According to ML-r2SCAN+rVV10, a Ta (110) contact to monolayer h-BN has a unrelaxed work of separation of 0.3 J/m².
According to ML-r2SCAN+rVV10, monolayer WSSe (Se side down) on Co(0001) has a unrelaxed work of separation of 0.9 J/m².
According to ML-r2SCAN+rVV10, monolayer WSSe (S side down) on HfSiS has a unrelaxed work of separation of 0.3 J/m².
At the ML-r2SCAN+rVV10 level, a TiN (100) contact to monolayer HfSe2 shows a unrelaxed work of separation of 0.9 J/m².
At the ML-r2SCAN+rVV10 level, a VN (100) contact to monolayer PdS2 shows a unrelaxed work of separation of 0.8 J/m².
At the ML-r2SCAN+rVV10 level, monolayer HfSe2 on IrTe2 shows a unrelaxed work of separation of 0.3 J/m².
At the ML-r2SCAN+rVV10 level, a Cd (10-10) contact to monolayer MoS2 shows a unrelaxed work of separation of 0.4 J/m².
At the ML-r2SCAN+rVV10 level, monolayer PtSe2 on TiC(100) shows a unrelaxed work of separation of 0.6 J/m².